Estimates for ideal, clean interfaces

film of Fm-3m BaO(100) on P4/nmm CaHI(001); surrogate r2SCAN+rVV10; work of interfacial separation: 0.3 J/m²